Y2BiO2 (101) on a Pr2O2Te (101) substrate, coincidence cell 2; ML-r²SCAN+rVV10 (remark: this method failed a lab check); work of separation W_sep: 1.3 J m-2
iodine in silver at 600 K; ML-r²SCAN; ΔG_seg at grain boundaries: -0.6 eV
Sc3Al5O12 [Cmmm]; ML-HSE; ε_inf: 3.5
BiMo3 [R-3m]; ML-r²SCAN; G: 38 GPa
Mo (110)/bismite-structured Bi2O3 (010); ML-r²SCAN+rVV10 with HSE06 band edges; Schottky barrier Φ_n: 1.0 eV
Im-3m Cr(100) on Pna21 ZnSiN2(120); ML-r²SCAN+rVV10 with HSE06 band edges (remark: this method failed a lab check); Schottky barrier Φ_n: 2.1 eV
SiS2 (010) on a MnF2 (100) substrate; ML-r²SCAN+rVV10 (remark: this method failed a lab check); work of separation W_sep: 0.2 J m-2
junction between YScO3 and NaSbO3, strained to CaHfO3 (001); an ML model of a dielectric-dependent hybrid + SOC (remark: this method failed a lab check); VBO (YScO3 − NaSbO3): 0.7 eV